ML estimates for known or invented materials:

ML-r2SCAN+rVV10 gives non-crystalline Si<sub>0.58</sub>P<sub>0.21</sub>Ca<sub>0.11</sub>K<sub>0.1</sub>O<sub>x</sub> (remark: a learned potential made the glass) an E-modulus of 48.8 GPa.
ML-HSE06 with spin–orbit coupling gives the interface of In<sub>0.75</sub>Al<sub>0.25</sub>As<sub>0.5625</sub>P<sub>0.4375</sub> with In<sub>0.25</sub>Al<sub>0.75</sub>As<sub>0.375</sub>P<sub>0.625</sub>, (001) orientation, at the in-plane lattice constant of GaP<sub>0.0625</sub>Sb<sub>0.9375</sub> (remark: this method failed a lab check) a band offset CBM(In<sub>0.25</sub>Al<sub>0.75</sub>As<sub>0.375</sub>P<sub>0.625</sub>) − CBM(In<sub>0.75</sub>Al<sub>0.25</sub>As<sub>0.5625</sub>P<sub>0.4375</sub>) of 0.22 eV.
ML-r2SCAN meta-GGA predicts that a-Co–Fe–P (71 at.% Co, 21 at.% Fe and 8 at.% P) (remark: a learned potential made the glass) has a ΔE<sub>f</sub> of 0.00 eV per atom.
ML-r2SCAN+rVV10 predicts that Sr<sub>9</sub>Ga<sub>3</sub>SiAs<sub>43</sub> in Pca2<sub>1</sub> has a m<sub>h</sub>* of 1.73 m₀.